Surrogate-model predictions

Q: What does ML-estimated HSE06 give for diffusion of interstitial Zr in lithium tantalate (LiTaO3) (#161) (rhombohedral, doubly positive)?
A: The migration barrier is 2.22 eV.

Task: estimate the ML-predicted HSE06 result for V_Hf-mediated As_Hf diffusion in hafnium oxide (HfO2) (#14) (monoclinic, triply negative).
Answer: migration barrier 4.15 eV

Q: What does ML-r2SCAN give for diffusion of interstitial Sn in silicon carbide (SiC) (#216) (3C, net charge 0)?
A: The migration barrier is 2.27 eV.

Task: estimate the ML-predicted r2SCAN result for Mn migration by the vacancy mechanism in C (Fd-3m) (diamond-cubic, on C's site, paired with a vacancy of C, charge 0).
Answer: migration barrier 7.46 eV

Q: What does estimated r2SCAN give for diffusion of interstitial Ar in hafnium silicate (HfSiO4) (#141) (zircon-type, doubly negative)?
A: The migration barrier is 0.57 eV.

Q: What does ML-estimated HSE06 give for V_Ga-mediated Ba_Ga diffusion in gallium nitride (GaN) (net charge -4)?
A: The migration barrier is 2.71 eV.